Estimates, from a fitted model

# ML-estimated Poisson's ratio σ; ML-estimated bulk modulus B [GPa]; ML-estimated highest zone-centre phonon frequency [cm⁻¹]; ML-estimated thermal conductivity κ [W/(m K)]; ML-estimated energy of formation [eV/atom]
Cr₃N = 0.26 225 616 9 -0.36
Dy₀.₅La₀.₅ = 0.28 34.8 118 11 -0.05
Ti₂AlC₀.₅₅N₀.₄₅ = 0.18 154 656 31 -1.0
GaZr₄N₃ = 0.25 200 534 11 -1.6
Tl₂S₀.₈Se₀.₂ = 0.31 18.1 229 0.51 -0.32
Sr2P2O6 = 0.30 68 1095 2.2 -3.1
Au0.97Co0.03Sn4 = 0.38 64 142 20 -0.09
CdH₂ = 0.33 28.4 1407 3.7 0.17